Estimated by a model fitted to DFT

When a pair made of an O vacancy defect and a N substitutional on O in monoclinic hafnium dioxide (P2_1/c, monoclinic) is calculated with surrogate HSE06 (remark: shallow levels aren't counted), the trap level Et − Ev (+4/+1) is 1.31 eV.
We ran ML-estimated HSE06 on a pair made of Mn at an interstitial site and a Sc substitutional on Si in 4H-carborundum (remark: shallow levels aren't counted) and found that its trap level Et − Ev (+2/+1) is 0.58 eV.
When a pair made of F at an interstitial site and Cu at an interstitial site in theta-aluminium oxide is calculated with surrogate HSE06 (remark: shallow levels aren't counted), the trap level Et − Ev (+2/+1) is 1.01 eV.
We ran ML-estimated HSE06 on Nb on Al's site next to Ni on Al's site in wurtzite AlN (P63mc) (remark: shallow levels aren't counted) and found that its acceptor ionization energy (0/-1) is 4.15 eV.
When a pair made of an Y substitutional on Si and a Sc substitutional on Si in quartz (silicon dioxide) (P3_221, trigonal) is calculated with ML-predicted HSE06 (remark: shallow levels aren't counted), the trap level Et − Ev (+1/0) is 1.13 eV.